Surrogate-model predictions

crystal, case, functional, remark, ε(0/-1) above the valence band maximum [eV]
bulk hexagonal BN, S_N-Y_B complex, estimated HSE06, shallow levels aren't counted, 5.02